Estimates for ideal, clean interfaces

P6/mmm TaB2(10-12) on P212121 BaSiO3(001); ML-estimated r²SCAN+rVV10 (remark: this method failed a lab check: work of separation); ideal work of separation (W_sep) 1.4 J/m2
Cmcm ZrSi2(010) on Fd-3m C(100); ML-estimated r²SCAN+rVV10 (remark: this method failed a lab check: work of separation); ideal work of separation (W_sep) 5.14 J/m2
R-3m Bi3Se4(0001) on P63mc MoN(11-20); ML-estimated r²SCAN+rVV10; ideal work of separation (W_sep) 2.03 J/m2
lanthanum(111)/B-terminated CuAl2-type dimolybdenum boride (001) interface; ML-estimated r²SCAN+rVV10 (remark: this method has passed no lab check, and failed one on pairs that react); separation work 3.07 J/m2
Pm-3m NdCd(100) on P4/mmm CuAu(001); ML-estimated r²SCAN+rVV10; ideal work of separation (W_sep) 3.08 J/m2
cubic SrMg(110)/hexagonal palladium monotelluride (10-10) stack; ML-estimated r²SCAN+rVV10; ideal work of separation (W_sep) 2 J/m2
Pn-3m Ag2O(100) on I-42m NiSi3P4(100); ML-estimated r²SCAN+rVV10; ideal work of separation (W_sep) 2.32 J/m2
cubic thorium mononitride (111)/cubic Mo3Ge(111) stack; ML-estimated r²SCAN+rVV10; ideal work of separation (W_sep) 3.54 J/m2